1. film of ScGa on germanium (110): ML-r2SCAN with HSE06 band edges (remark: this method failed a lab check) electron barrier 0.45 eV
2. Sc3FeC4 on Si(001), with segregated Sc: ML-r2SCAN with HSE06 band edges (remark: this method failed a lab check) electron barrier 0.20 eV
3. VNi2Ga on Si(001): ML-r2SCAN with HSE06 band edges (remark: this method failed a lab check) electron barrier 0.45 eV
4. film of Ti₃Pt on α-Ga₂O₃ (0001): ML-r2SCAN with HSE06 band edges (remark: this method failed a lab check) electron barrier -0.04 eV
5. film of rhodium ditelluride on AlGaN₂ (101̄0): ML-r2SCAN with HSE06 band edges (remark: this method failed a lab check) electron barrier 2.20 eV
6. film of WNi₄ on silicon (100), with segregated Li: ML-r2SCAN with HSE06 band edges (remark: this method failed a lab check) electron barrier 0.50 eV
7. film of Sc₃RuC₄ on 3C-SiC (100): ML-r2SCAN with HSE06 band edges (remark: this method failed a lab check) electron barrier 0.22 eV
8. film of AuZn on zinc oxide (101̄0): ML-r2SCAN with HSE06 band edges (remark: this method failed a lab check) electron barrier 0.05 eV